Predictions of a model fitted to DFT for materials that may not exist (not first-principles results).

amorphous Hf82Ge10Si8 oxide | ML-r2SCAN+rVV10 (remark: a learned potential made the glass) | mass density ρ_m: 8.39 g/cm³